# ML estimates for materials that may not exist (not calculations)

Compound & Symmetry & System & Method & Result \\
\hline
Hf6OsBi2 & P-62m & (10-10) surface & ML-DFT-r2SCAN & adsorption energy of H by r2SCAN -1.33 eV \\
hexagonal SrLaPd$_{2}$P$_{2}$ & P6$_{3}$/mmc & - & ML-DFT-r2SCAN & estimated band gap 0.00 eV \\